Machine-learning estimates, not calculations

| Compound | Theory | Remark | W_sep [J/m²] |
|---|---|---|---|
| orthorhombic Ba2ZnAs2(010) grown on orthorhombic silver metasilicate (001) | ML-estimated r2SCAN+rVV10 | - | 1.86 |
| tetragonal tantalum tetratelluride (100) grown on cubic TiRe(100) | ML-estimated r2SCAN+rVV10 | - | 2.7 |
| hexagonal Ta2GaC(0001) grown on hexagonal molybdenum mononitride (11-20) | ML-estimated r2SCAN+rVV10 | - | 4.56 |
| cubic ScNi2(100) grown on hexagonal AuSn(10-11) | ML-estimated r2SCAN+rVV10 | - | 2.94 |
| orthorhombic yttrium fluoride (010) grown on cubic tin telluride (110) | ML-estimated r2SCAN+rVV10 | - | 0.37 |
| Fm-3m Cu(111) on Fd-3m LuIr2(100) | ML-estimated r2SCAN+rVV10 | - | 3.53 |
| hexagonal AuSn(0001) grown on cubic copper(I) chloride (111)A | ML-estimated r2SCAN+rVV10 | this method failed a lab check: work of separation | 1 |
| hexagonal lithium arsenide (10-11) grown on orthorhombic zinc orthostannate (100) [spinel (110)] | ML-estimated r2SCAN+rVV10 | - | 2.04 |